Learned estimates of DFT results for known or invented materials (not simulated directly):

Calculations on the Tl(101̄0)/single-layer MoSi₂N₄ contact with ML-r²SCAN+rVV10 yield a work of separation without relaxation of 0.30 J m⁻².

With ML-r²SCAN+rVV10, we obtain for monolayer Bi2Se3 on TaS2 a work of separation without relaxation of 0.27 J m⁻².

Calculations on the TiS₂/single-layer HfSe₂ contact with ML-r²SCAN+rVV10 yield a work of separation without relaxation of 0.24 J m⁻².

Calculations on the Cu(110)/single-layer PdSe₂ contact with ML-r²SCAN+rVV10 yield a work of separation without relaxation of 1.90 J m⁻².

Calculations on monolayer GeS on Pb(110) with ML-r²SCAN+rVV10 yield a work of separation without relaxation of 0.48 J m⁻².

With ML-r²SCAN+rVV10, we obtain for the TaN(100)/single-layer phosphorene contact a work of separation without relaxation of 2.99 J m⁻².

Calculations on the Co(0001)/single-layer PdSe₂ contact with ML-r²SCAN+rVV10 yield a work of separation without relaxation of 2.96 J m⁻².

Calculations on the Co(101̄0)/single-layer WSi₂N₄ contact with ML-r²SCAN+rVV10 yield a work of separation without relaxation of 0.54 J m⁻².